Surrogate-model predictions

monoclinic HfO2 (space group P21/c), N_i defect with interstitial N as its nearest neighbour | ML-predicted HSE06 | binding energy associated with N_i(+1) + N_i(+1) → N_i–N_i(+2): 1.54 eV